# Predictions of a model fitted to DFT for real and hypothetical materials (not simulated directly)

We ran ML-r2SCAN+rVV10 with HSE06 band edges on Pd(111) on ScN(001) (rock salt structure) and found that its Schottky barrier Φ_n is 0.2 eV.